Surrogate-model predictions

ML-predicted r²SCAN+rVV10 predicts that Fd-3m LaMg2(111) on Pm-3m Sc3InN(111) has a work of separation of 2.3 J/m².
ML-predicted r²SCAN+rVV10 predicts that Im-3m K(110)/Pm-3n Nb3Sn(111) has a work of separation of 0.89 J/m².